Estimates for ideal, clean interfaces

MnBi (10-10) [P6_3/mmc] on a ZnSnAs2 (110) [I-42d] substrate | ML-r²SCAN+rVV10 (remark: this method failed a lab check: work of separation) | work of separation 1.27 J/m²